Surrogate-model predictions

compound & space group & system & method & remark & result \\
\hline
alpha-Al2O3 & R-3c & N at an interstitial site with Fe at an interstitial site as its nearest neighbour & ML-HSE06 & shallow levels aren't counted & ε(+5/+4) − E_V 0.58 eV \\
monoclinic Ga2O3 & - & Si_O-C_i complex & ML-HSE06 & shallow levels aren't counted & transition level for -1/-2 relative to the VBM 4.05 eV \\
zinc-blende ZnTe & - & C at a Zn site beside a C atom occupying a Te site & ML-HSE06 & shallow levels aren't counted & 0/-2 charge-state transition energy above the VBM 1.5 eV \\
beta-Si3N4 & P63/m & oxygen at a nitrogen site next to substitutional sulfur on the nitrogen sublattice & estimated HSE06 & shallow levels aren't counted & +2/0 level, VBM-referenced 3.06 eV \\